CaScGa10Ir4 in Immm, no. 71
functional: ML-r2SCAN
elastic constant C44: 49.0 GPa

BaGaSb in Pnma, no. 62
functional: ML-r2SCAN+rVV10
elastic constant C44: 24.9 GPa

Zr3In in Pm-3m
functional: ML-r2SCAN+rVV10
elastic constant C44: 79.1 GPa

Sr2ZnSi in Amm2
functional: ML-r2SCAN
elastic constant C44: 21.9 GPa

SbMg2I in Cmcm, no. 63
functional: ML-r2SCAN
elastic constant C44: 7.4 GPa

Sc2IrAuIn4 in Amm2, no. 38
functional: ML-r2SCAN
elastic constant C44: 28.7 GPa

CaYPtZn in Amm2, no. 38
functional: ML-r2SCAN
elastic constant C44: 26.3 GPa

SrNi2Ge in Pmmn, no. 59
functional: ML-r2SCAN
elastic constant C44: 18.0 GPa

TaRu4Si4 in I4/m, no. 87
functional: ML-r2SCAN
elastic constant C44: 81.2 GPa

Al2Mo4O15 in P2_1/c, no. 14
functional: ML-r2SCAN
elastic constant C44: 32.2 GPa

BaAu2O4 in I4_1/a, no. 88
functional: ML-r2SCAN
elastic constant C44: 40.9 GPa

Mg4Zr3Zn2Ir3 in Cmmm
functional: ML-r2SCAN
elastic constant C44: 57.8 GPa

Zr4Ru2In5 in P2/m, no. 10
functional: ML-r2SCAN
elastic constant C44: 59.2 GPa

Sc3Zn2FeAs in C222_1, no. 20
functional: ML-r2SCAN
elastic constant C44: 54.3 GPa

K2MgCl4 in I4/mmm, no. 139
functional: ML-r2SCAN+rVV10
elastic constant C44: 8.7 GPa

K3CeGa3P5Se9O11 in P-1, no. 2
functional: ML-r2SCAN
elastic constant C44: 13.5 GPa